Machine-learning estimates, not calculations

Within estimated r2SCAN+rVV10, CuPd(110) on B-ended MgB2(0001) (aluminium diboride structure) (remark: this method has passed no lab check, and failed one on pairs that react) is found to have a W$_{sep}$ of 4.08 J/m².
Within estimated r2SCAN+rVV10, gadolinium tantalate (11$\bar{1}$) covered by Sr$_{4}$P$_{2}$O(001) is found to have a W$_{sep}$ of 0.78 J/m².
P-31m CdAs2O6(10-11) on Pmn21 Cu2CdSiS4(110) was studied in estimated r2SCAN+rVV10, where its W$_{sep}$ equals 0.41 J/m².
Within estimated r2SCAN+rVV10, rock salt-type calcium oxide (110) with a rhenium(0001) overlayer (remark: this method failed a lab check: a work of adhesion's change between two substrates) is found to have a W$_{sep}$ of 1.65 J/m².
P4/mbm Nb3B2(111) on Fm-3m YN(100) was studied in estimated r2SCAN+rVV10 (remark: this method failed a lab check: work of separation), where its W$_{sep}$ equals 1.95 J/m².
Within estimated r2SCAN+rVV10, PdGa(110) covered by pentamolybdenum trisilicide (110) is found to have a W$_{sep}$ of 3.57 J/m².
I-43d Cu15Si4(110) on Im-3m Nb(110) was studied in estimated r2SCAN+rVV10, where its W$_{sep}$ equals 3.66 J/m².
Within estimated r2SCAN+rVV10, dicopper tin trisulfide (010) covered by cubic zinc sulfide (110) is found to have a W$_{sep}$ of 1.32 J/m².
nickel fluoride (100) covered by lead telluride (111) was studied in estimated r2SCAN+rVV10, where its W$_{sep}$ equals 0.38 J/m².
Within estimated r2SCAN+rVV10, Cu(001) on MgB-ended MgB2(10−14) (aluminium diboride structure) (remark: this method has passed no lab check, and failed one on pairs that react) is found to have a W$_{sep}$ of 2.78 J/m².
B-terminated CuAl2-type dimolybdenum boride (001) with a hafnium(0001) overlayer was studied in estimated r2SCAN+rVV10 (remark: this method has passed no lab check, and failed one on pairs that react), where its W$_{sep}$ equals 4.78 J/m².
Within estimated r2SCAN+rVV10, Hf$_{3}$Al$_{3}$C$_{5}$(0001) covered by AuSn(0001) is found to have a W$_{sep}$ of 2.45 J/m².
calcium tungstate (101) covered by silver gallium telluride (110) was studied in estimated r2SCAN+rVV10, where its W$_{sep}$ equals 0.38 J/m².
Ce(111) on ReB2(11−20) (rhenium diboride structure) was studied in estimated r2SCAN+rVV10 (remark: this method has passed no lab check, and failed one on pairs that react), where its W$_{sep}$ equals 4.23 J/m².
Within estimated r2SCAN+rVV10, DyNiSb(110) covered by magnesium germanide (110) is found to have a W$_{sep}$ of 1.84 J/m².
Within estimated r2SCAN+rVV10, sodium oxide (110) covered by Nb$_{4}$O$_{5}$(100) (remark: this method failed a lab check: work of separation) is found to have a W$_{sep}$ of 2.21 J/m².
Within estimated r2SCAN+rVV10, RuAl(110) on ZrN(001) (rock salt structure) (remark: this method has passed no lab check, and failed one on pairs that react) is found to have a W$_{sep}$ of 3.02 J/m².
Within estimated r2SCAN+rVV10, hafnium germanate (001) covered by zirconium dodecaboride (100) (remark: this method failed a lab check: work of separation) is found to have a W$_{sep}$ of 1.7 J/m².
HoMg(100) covered by LaNi$_{2}$(111) was studied in estimated r2SCAN+rVV10, where its W$_{sep}$ equals 2.34 J/m².
Within estimated r2SCAN+rVV10, P6/mmm ZrB2(10-11) on Fm-3m Rh(111) is found to have a W$_{sep}$ of 5.04 J/m².
Within estimated r2SCAN+rVV10, Bi$_{2}$GeTe$_{4}$(0001) covered by potassium fluoride (100) is found to have a W$_{sep}$ of 0.21 J/m².
Ag$_{3}$Sn(100) covered by discandium carbide (0001) was studied in estimated r2SCAN+rVV10, where its W$_{sep}$ equals 2.58 J/m².
Ca$_{2}$PI(10$\bar{1}$4) covered by YPt$_{2}$(110) was studied in estimated r2SCAN+rVV10 (remark: this method failed a lab check: work of separation), where its W$_{sep}$ equals 1.56 J/m².
Within estimated r2SCAN+rVV10, Pnma PtGe(011) on P6/mmm MgB2(10-11) is found to have a W$_{sep}$ of 2.08 J/m².
Within estimated r2SCAN+rVV10, Pd$_{3}$Sn(111) covered by aluminum(110) is found to have a W$_{sep}$ of 2.78 J/m².
Within estimated r2SCAN+rVV10, CuAl2-type ditantalum silicide (112) with an aluminum(001) overlayer (remark: this method has passed no lab check, and failed one on pairs that react) is found to have a W$_{sep}$ of 3.2 J/m².
Within estimated r2SCAN+rVV10, lead bromide (001) covered by LaOS(111) is found to have a W$_{sep}$ of 0.5 J/m².
Within estimated r2SCAN+rVV10, P63/mmc Lu(0001) on Pm-3m YbHg(100) is found to have a W$_{sep}$ of 2.5 J/m².
Pm-3m ScF3(110) on Pbca PdSe2(001) was studied in estimated r2SCAN+rVV10, where its W$_{sep}$ equals 0.2 J/m².
Within estimated r2SCAN+rVV10, P63/mmc V2AlC(0001) on P63/mmc Sc2O2S(0001) (remark: this method failed a lab check: work of separation) is found to have a W$_{sep}$ of 2.02 J/m².
magnesium niobate (010) covered by nickel arsenide (10$\bar{1}$0) was studied in estimated r2SCAN+rVV10 (remark: this method failed a lab check: work of separation), where its W$_{sep}$ equals 0.47 J/m².
Within estimated r2SCAN+rVV10, Im-3m Na(111) on P-3m1 Ni2In3(10-10) is found to have a W$_{sep}$ of 1.38 J/m².